# Surrogate-model predictions for known or invented materials (not first-principles results)

[ML-r2SCAN+rVV10 with HSE06 band edges] hexagonal WC(11-20) on a defect chalcopyrite ZnAl2Se4(100) substrate (remark: this method failed a lab check): n-type Schottky barrier = 1.8 eV
[ML-r2SCAN] Ba2CuUO6 (I4/mmm): electronic dielectric constant = 5.1
[ML-r2SCAN with HSE06 band edges] CoAs2 (P21/c), interstitial H (remark: further charges may be stable): (+/0) defect level above the top of the valence band = 0.4 eV
[ML-r2SCAN+rVV10 with HSE06 band edges] monolayer SnSe on Fe(110) (remark: this method failed a lab check): n-type Schottky barrier = 0.8 eV
[ML-r2SCAN+rVV10] RuAl(110)/Ta-ended Ta2N(10−11) (remark: this method failed a lab check): W_sep = 4.7 J/m^2
[ML-r2SCAN] TmCuGa (P63/mmc), (10-10) surface: γ_surf = 1.8 J/m^2
[ML-r2SCAN] GeON3H6I3 (P2_1/c): ε∞ (r2SCAN) = 3.8
[ML-r2SCAN+rVV10] two-layer Co(OH)2 slab (remark: this method failed a lab check): work of separation W_sep = 0.62 J/m^2
[ML-r2SCAN with HSE06 band edges] CuBe2GaS4 (I-42m), interstitial H atom (H_i) (remark: further charges may be stable): (+/0) defect level above the top of the valence band = 1.5 eV
[ML-r2SCAN+rVV10] a-Si26Sb36S38 (remark: a learned potential made the glass): elastic modulus = 24 GPa
[ML-r2SCAN+rVV10] Pt3Sn(111) on ReB2(11−20) (rhenium diboride structure) (remark: this method failed a lab check): W_sep = 4.2 J/m^2
[ML-HSE06 with spin-orbit coupling where it matters, averaged at 300 K, over all directions] MnGeI4 (C2/m), carriers: holes: direction-averaged hole mass from HSE06 = 0.9 mₑ